# Estimates from a network trained on simulations for possibly hypothetical materials

ML-DFT (r2SCAN) predicts that a VCr electrode on a-ZrO2 (remark: a learned potential made the glass) has an unrelaxed W_sep of 3.6 J/m².
ML-DFT (r2SCAN) gives a Ta3Y electrode on a-ZrO2, with 7 interfacial O atoms per nm² (remark: a learned potential made the glass) an unrelaxed W_sep of 3.4 J/m².
ML-DFT (r2SCAN) gives a crystalline Hf3Nb electrode on a-Al2O3, with 2 interfacial O atoms per nm² (remark: a learned potential made the glass) an unrelaxed W_sep of 3.4 J/m².
ML-DFT (r2SCAN) gives a Sc3Co electrode on a-Al2O3 (remark: a learned potential made the glass) an unrelaxed W_sep of 3.8 J/m².